crystal; space group; case; theory; result
RbBa3TaO6; R-3c; at 300 K; ML-r2SCAN meta-GGA; isotopically pure κph 2.8 W/mK
MgNiO2; P212121; temperature: 300; ML-r2SCAN meta-GGA; κL (avg., isotopically pure, 300 K, r2SCAN-BTE) 24 W/mK
Cd15W2Se16S3; I-4m2; at 300 K; ML-r2SCAN meta-GGA; isotopically pure κph 2.0 W/mK
Al5In5NiO16; P21/m; at 300 K; ML-r2SCAN meta-GGA; isotopically pure κph 9 W/mK